Estimates for ideal, clean interfaces

formula  theory  work per unit area to separate the interface into two free surfaces [J/m²]
film of tetragonal VNi₃(101) on tetragonal YB₄(100)  ML-predicted r2SCAN+rVV10  3.65
film of cubic Mo₃Ge(100) on cubic ErSb(100)  ML-predicted r2SCAN+rVV10  2.16